# Approximate values from a learned model for materials that may not exist (not first-principles results)

According to ML-r²SCAN, Y5Al2Ag (space group Immm, no. 71) has a net magnetic moment μ of 0.009 μB/atom.

At the ML-r²SCAN level, Ba3Mg2O5 (space group Pmc21) shows a net magnetic moment μ of 0.000 μB/atom.